Estimated by a model fitted to DFT

wurtzite zinc oxide (space group P63mc, no. 186), Mg_Zn-Y_Zn pair | estimated hybrid DFT (HSE06) | binding energy (positive if they attract) (Mg_Zn(0) + Y_Zn(+1) → Mg_Zn–Y_Zn(+1)): 0.01 eV
IGZO (space group P2/m, monoclinic), B incorporated on the Zn sublattice next to Ca incorporated on the Ga sublattice, modeled as an ordered alloy | surrogate hybrid DFT (HSE06) | binding energy (positive if they attract) (B_Zn(+1) + Ca_Ga(-1) → B_Zn–Ca_Ga(0)): 0.72 eV
alpha-tin monoxide, Ag_Sn-N_O pair | ML-estimated hybrid DFT (HSE06) | binding energy (positive if they attract) (between neutral defects): 0.71 eV
alpha-Al2O3 (space group R-3c), Ga on Al's site next to N on O's site | ML-predicted hybrid DFT (HSE06) | binding energy (positive if they attract) (between neutral defects): 0.15 eV
α-gallium nitride, B_Ga-Cl_N pair | estimated hybrid DFT (HSE06) | binding energy (positive if they attract) (between neutral defects): 1.26 eV
diamond-cubic Ge (space group Fd-3m), Mo on Ge's site next to a vacancy of Ge | estimated hybrid DFT (HSE06) | binding energy (positive if they attract) (Mo_Ge(+1) + v_Ge(-2) → Mo_Ge–v_Ge(-1)): 2.24 eV
ordered Hf0.5Zr0.5O2 (space group Pc, no. 7), Lu_Hf-Ta_Hf pair, atomically ordered alloy | estimated hybrid DFT (HSE06) | binding energy (positive if they attract) (Lu_Hf(-1) + Ta_Hf(0) → Lu_Hf–Ta_Hf(-1)): 0.05 eV
tetragonal germanium dioxide, Be_Ge-Na_Ge pair | surrogate hybrid DFT (HSE06) | binding energy (positive if they attract) (between neutral defects): 1.97 eV
ZB indium phosphide, Re_In-Mn_i pair | ML-estimated hybrid DFT (HSE06) | binding energy (positive if they attract) (Fermi level at the conduction band's bottom): 0.63 eV
zinc-blende SiGe (space group F-43m), As on Ge's site next to interstitial Cr, an ordered alloy | ML-hybrid DFT (HSE06) | binding energy (positive if they attract) (As_Ge(+1) + Cr_i(+1) → As_Ge–Cr_i(+2)): -0.24 eV
monoclinic hafnium oxide (space group P21/c, no. 14), Se_O-Sr_Hf pair | ML-hybrid DFT (HSE06) | binding energy (positive if they attract) (Se_O(+2) + Sr_Hf(-2) → Se_O–Sr_Hf(0)): 1.71 eV
beta-Ga2O3 (space group C2/m), C on O's site next to Nb on Ga's site | surrogate hybrid DFT (HSE06) | binding energy (positive if they attract) (Fermi level at the host's own trapped hole's level): -2.52 eV